In place of calculations or measurements, all entries below give a machine-learned model's estimate of what the named method would yield. Some random noise has been added.

If you need the energy of segregation (dopant at the optimal interface site minus dopant in the semiconductor) for an extra Cu atom between lattice sites at the Y/Si(110) interface (remark: an idealized interface), ML-estimated r2SCAN gives about -2.2 eV.
Here the energy of segregation (dopant at the optimal interface site minus dopant in the semiconductor) for one Bi atom in place of a host Ge atom at the junction of Yb and Ge(110) (remark: an idealized interface) is given by ML-estimated r2SCAN as about -2.60 eV.
ML-estimated r2SCAN dopant segregation energy (best interface site relative to the semiconductor interior, negative if the interface is preferred) for an extra Pd atom between lattice sites at the buried interface of Hf2Ga3-covered Si(110) (remark: an idealized interface): -2.6 eV.
For the Mo/Si(111) interface with C on the Si sublattice (remark: an idealized interface), we find the ML-estimated r2SCAN interfacial dopant segregation energy to be -0.13 eV.
The interface segregation energy for LaGe on Si(111) with a single B interstitial at the interface (remark: an idealized interface), according to ML-estimated r2SCAN, is -2.7 eV.
Turning to a single P atom replacing Ge at the Sc (hcp)/Ge(001) interface (remark: an idealized interface), the ML-estimated r2SCAN segregation energy (energy change on moving the dopant from inside the semiconductor to its most stable interface site) amounts to -1.5 eV.
Next is O at an interstitial site at the V3Si (A15)/Si(110) interface (remark: an idealized interface), where ML-estimated r2SCAN puts the segregation energy (final minus initial energy as the dopant leaves the semiconductor interior for the best interface site) at -0.05 eV.
When a substitutional Si atom sitting between the Sr5Ge3 film and the Ge(110) surface (remark: an idealized interface) is treated with ML-estimated r2SCAN, the bulk-to-interface transfer energy (dopant energy at the best interface site minus that in the semiconductor) is -0.1 eV.
